These calculated values have been blurred a little, so none is exact

SiO2 (P3221), F substituting O and migrating via a O vacancy in the +1 charge state, α-quartz by approximate r2SCAN (remark: r2SCAN's barrier changed by +0.31 eV from the smaller supercell to the larger, so it may not be converged in the cell's size; The r2SCAN search in 72 sites also met a path whose top is at only about 4.1 eV; At the highest saddle the closed shell isn't the lowest electronic state) => hopping barrier for long-range diffusion (in all three dimensions) 4.67 eV